ML-r²SCAN+rVV10 predicts that P6₃/mmc Mg(0001) on top of I4/mcm CuAl₂(211) (remark: this method failed a lab check) has a work of separation W_sep of 1.71 J m-2.

an ML model of a dielectric-dependent hybrid + spin-orbit coupling predicts that β-AlIn0.5Ga0.5O3/β-Al1.5In0.25Ga0.25O3 on β-Ga2O3(010) (remark: this method failed a lab check) has a valence band offset (β-AlIn₀.₅Ga₀.₅O₃ relative to β-Al₁.₅In₀.₂₅Ga₀.₂₅O₃) of 0.13 eV.